| Formula | Functional | Interface energy [J m-2] |
|---|---|---|
| Mo3S4 on AlN(10-10) | ML-DFT-r2SCAN | 2.1 |